glassy Ga–Sb–Se (19 at.% Ga, 36 at.% Sb and 45 at.% Se) / an ML model of a learned potential / density: 5.31 g/cm³
Nb3HfCs2O9F3 [P213] / ML-HSE06 / estimated band gap: 4.99 eV
BaTi0.5Ge0.5O3/Ba0.5Sr0.5TiO3 on Ba0.5Pb0.5Zr0.5Ge0.5O3(001) / an ML model of a dielectric-dependent hybrid+SOC (remark: this method failed a lab check) / hole barrier from the first layer into the second: -0.12 eV
film of orthorhombic Ge2ON2 (110) on monoclinic AlNbO4 (001) / ML-r²SCAN+rVV10 (remark: this method failed a lab check) / work of separation: 1.42 J/m²
C10Tl12FeN6O2PdS4 [P-1] / ML-r²SCAN+rVV10 / mean electron mass: 1.23 electron masses
amorphous Ga17Te49Sb34 / ML-r²SCAN+rVV10 (remark: a learned potential made the glass) / formation energy: -0.11 eV/atom
PbGe0.25Hf0.75O3/KNb0.25Ta0.75O3 interface, (001) orientation, at the in-plane lattice constant of PrScO3 / an ML model of a dielectric-dependent hybrid+SOC (remark: this method failed a lab check) / hole barrier from the first layer into the second: 0.79 eV
glassy Si-Ti-O-N (cation ratio Si:Ti = 62:38, N/(N+O) = 0.26) / ML-r²SCAN (remark: a learned potential made the glass) / estimated gap with tail states: 2.04 eV
ScSb3Te12As6S3 [R3m] / ML-HSE06 / electronic permittivity: 25.3
I41/amd YPO4(100) on Fdd2 PtF4(110) / ML-r²SCAN+rVV10 with HSE06 band edges / valence offset (film less substrate): -0.03 eV
C5H5CuIN3O(201) surface [C2/c] / ML-r²SCAN / ionization potential: 4.47 eV
NbLa5N6(10-1) surface [C2/m] / ML-r²SCAN / work function: 1.72 eV
kesterite SnNiCu2S4, neutral Ni vacancy (VNi), nickel-rich environment / ML-r²SCAN+rVV10 / defect formation energy: 1.18 eV
ZnS(311) surface [F-43m] / an ML model of the study of adsorption in HSE06 (starting from r²SCAN+rVV10's structures) / adsorption energy of O by HSE06: 2.38 eV
CaCuAs [P63/mmc], S on As's site / ML-HSE06 (remark: further charges may be stable) / transition level above valence band (+1/0): 0.43 eV
AgIn8Ti24Ba7 [R-3m] / ML-r²SCAN, quasi-harmonic to first order / mean linear thermal expansion at 300 K by r2SCAN: 11.6 10⁻⁶/K
CeLa3Cs4S8 [R-3m] / ML-r²SCAN+rVV10 / hole mass: 43 m_e
MgAlB4 [P6/mmm] / ML-r²SCAN / resistivity at 300 K: 5.2 μΩ cm
orthorhombic KO (110)/tetragonal HgCdTe2 (001) [zincblende (100)] / ML-r²SCAN+rVV10 with HSE06 band edges / valence offset (film less substrate): -0.44 eV
Zr5Al8In4B10Pd3 [Pmmm] / ML-r²SCAN / bulk modulus: 134 GPa
double-layer PdTeSe4 / ML-r²SCAN+rVV10 (remark: this method failed a lab check) / work of separation: 0.374 J/m²
WMgO4 [C2/m] / ML-HSE06 (remark: without LO-TO splitting) / top optical phonon: 1048 cm⁻¹
AlIn3P4 [P-43m], P self-interstitial (P_{i}) / ML-HSE06 (remark: further charges may be stable) / transition level above valence band (+1/0): 1.13 eV
amorphous SiO2/HfO2 with an oxide layer of 75% Li and 25% Sr / ML-r²SCAN (remark: a learned potential made the glass; this method failed a lab check; the HfO2 is largely crystalline) / threshold shift: -0.965 V
SnRuLa4Te2(01-18) surface [R-3m] / ML-r²SCAN / work function: 3.26 eV
Y5BiP6 [C2/m] / ML-r²SCAN, quasi-harmonic to first order / mean linear thermal expansion at 300 K by r2SCAN: 9.8 10⁻⁶/K
Ga2ZnGeP4 [Pc] / ML-r²SCAN+rVV10 / mean lattice thermal conductivity with one isotope of each element at 300 K by the Boltzmann equation in r2SCAN: 55 W/(m K)
glassy Ge–As–Se (36 at.% Ge, 34 at.% As and 30 at.% Se) / ML-r²SCAN (remark: a learned potential made the glass) / static dielectric constant: 17.6
glassy Zr0.54Al0.28La0.14Nb0.04Ox / ML-r²SCAN (remark: a learned potential made the glass) / static dielectric constant: 20.1
Pt3Sn(111) on NbC(110) (rock salt structure) / ML-r²SCAN+rVV10 (remark: this method failed a lab check) / work of separation: 3.61 J/m²
In3Zn4AlLaSr [P4] / ML-r²SCAN / shear modulus: 32.4 GPa
W3Ta(123) surface [Immm] / ML-r²SCAN+rVV10 / surface energy: 3.68 J/m²